Estimated by a model fitted to DFT

Compound & Symmetry & System & Method & Result \\
\hline
4H-SiC & - & Hf on C's site next to O on C's site & ML-estimated HSE06 & binding energy (positive if they attract) (Hf_C(+1) + O_C(+2) → Hf_C–O_C(+3)) 0.06 eV \\
HfO2 & Pca21 & Lu replacing a Hf atom paired with substitutional Si on the Hf sublattice & ML-estimated HSE06 & binding energy at E_F = the conduction band's bottom -0.1 eV \\